Machine-learning estimates, not calculations

With ML-estimated r2SCAN+rVV10, we obtain for LuRh2(100) [Fd-3m] on HoN(100) [Fm-3m] (remark: this method failed a lab check: work of separation) an interfacial work of separation of 2.2 J/m². Calculations on CdS(100) [F-43m] on OsP2(101) [Pnnm] with ML-estimated r2SCAN+rVV10 yield an interfacial work of separation of 1.6 J/m². Calculations on the Al-terminated LiAlO2(101)/Ca(111) interface with ML-estimated r2SCAN+rVV10 (remark: this method failed a lab check: a work of adhesion's change between two substrates) yield an interfacial work of separation of 2.2 J/m². Calculations on TiSi2(010) [Cmcm] on Hf(10-10) [P63/mmc] with ML-estimated r2SCAN+rVV10 yield an interfacial work of separation of 4.4 J/m². With ML-estimated r2SCAN+rVV10, we obtain for FePd(101) [P4/mmm] on W(111) [Im-3m] an interfacial work of separation of 4.5 J/m². With ML-estimated r2SCAN+rVV10, we obtain for Rh(100) [Fm-3m] on Ni3S2(10-11) [R32] an interfacial work of separation of 3.1 J/m². Calculations on Pm-3n V3Ge(100) on I4/m Ta4N5(001) with ML-estimated r2SCAN+rVV10 yield an interfacial work of separation of 3.4 J/m². With ML-estimated r2SCAN+rVV10, we obtain for Th(100) [Fm-3m] on ZrO2(110) [Pca21] (remark: this method failed a lab check: work of separation) an interfacial work of separation of 1.9 J/m². Calculations on Co2FeAl(100) [Fm-3m] on Ta(111) [Im-3m] with ML-estimated r2SCAN+rVV10 yield an interfacial work of separation of 4.8 J/m². With ML-estimated r2SCAN+rVV10, we obtain for Zr2Se(010) [Pnnm] on Sc3InN(111) [Pm-3m] an interfacial work of separation of 2.4 J/m². Calculations on Hf(10-10) [P63/mmc] on KHoS2(10-14) [R-3m] with ML-estimated r2SCAN+rVV10 (remark: this method failed a lab check: work of separation) yield an interfacial work of separation of 1.6 J/m². Calculations on InOF(101) [Fddd] on LiI(110) [Fm-3m] with ML-estimated r2SCAN+rVV10 yield an interfacial work of separation of 0.8 J/m². Calculations on CrO2(110) [P42/mnm] on Cu2CdSiTe4(001) [I-42m] with ML-estimated r2SCAN+rVV10 (remark: this method failed a lab check: work of separation) yield an interfacial work of separation of 0.9 J/m². Calculations on SiS2(110) [Ibam] on CaO(100) [Fm-3m] with ML-estimated r2SCAN+rVV10 yield an interfacial work of separation of 0.2 J/m². With ML-estimated r2SCAN+rVV10, we obtain for SrHg(110) [Pm-3m] on W(110) [Pm-3n] an interfacial work of separation of 2.2 J/m². With ML-estimated r2SCAN+rVV10, we obtain for NbPd3(101) [I4/mmm] on Ir4Si5(001) [P21/m] an interfacial work of separation of 4.2 J/m². With ML-estimated r2SCAN+rVV10, we obtain for YGe(001) [Cmcm] on Os(10-10) [P63/mmc] an interfacial work of separation of 3.5 J/m². With ML-estimated r2SCAN+rVV10, we obtain for the Ti2N(101)/Ga(010) interface (remark: this method has passed no lab check, and failed one on pairs that react) an interfacial work of separation of 2.6 J/m². With ML-estimated r2SCAN+rVV10, we obtain for Fd-3m LaPt2(110) on Fd-3m LuIr2(100) an interfacial work of separation of 3.3 J/m². With ML-estimated r2SCAN+rVV10, we obtain for Ag2O3(010) [Fdd2] on NaCl(100) [Fm-3m] an interfacial work of separation of 0.7 J/m². Calculations on InGaAs2(100) [P-4m2] [zincblende (110)] on LaSF(001) [P4/nmm] with ML-estimated r2SCAN+rVV10 yield an interfacial work of separation of 0.7 J/m². With ML-estimated r2SCAN+rVV10, we obtain for Yb(111) [Fm-3m] on VIr3(100) [Pm-3m] an interfacial work of separation of 3.3 J/m². With ML-estimated r2SCAN+rVV10, we obtain for Im-3m Mo(110) on Pm-3m Ca3PN(110) (remark: this method failed a lab check: work of separation) an interfacial work of separation of 1.1 J/m². Calculations on Hf5Si3(10-10) [P63/mcm] on Pt2Si(112) [I4/mmm] with ML-estimated r2SCAN+rVV10 yield an interfacial work of separation of 4.1 J/m². Calculations on Al(110) [Fm-3m] on Na(110) [Im-3m] with ML-estimated r2SCAN+rVV10 yield an interfacial work of separation of 0.9 J/m². Calculations on Ta2N(10-10) [P-31m] on LaZn5(0001) [P6/mmm] with ML-estimated r2SCAN+rVV10 yield an interfacial work of separation of 3 J/m². With ML-estimated r2SCAN+rVV10, we obtain for V3Sn(100) [Pm-3n] on TiAl3(001) [I4/mmm] an interfacial work of separation of 3.2 J/m². Calculations on CaPtO3(010) [Cmcm] on Sr2Nb2O7(010) [Cmc21] with ML-estimated r2SCAN+rVV10 yield an interfacial work of separation of 2.1 J/m². Calculations on ZrAl3(001) [I4/mmm] on Ba2HfS4(001) [I4/mmm] with ML-estimated r2SCAN+rVV10 (remark: this method failed a lab check: work of separation) yield an interfacial work of separation of 0.7 J/m². Calculations on P-3m1 SiTe2(10-10) on Fm-3m NaBr(110) with ML-estimated r2SCAN+rVV10 (remark: this method failed a lab check: work of separation) yield an interfacial work of separation of 0.1 J/m². With ML-estimated r2SCAN+rVV10, we obtain for SrCN2(01-12) [R-3m] on CaP(10-10) [P-62m] an interfacial work of separation of 0.9 J/m². Calculations on Ni3Ge(111) [Pm-3m] on V(110) [Im-3m] with ML-estimated r2SCAN+rVV10 yield an interfacial work of separation of 4.9 J/m².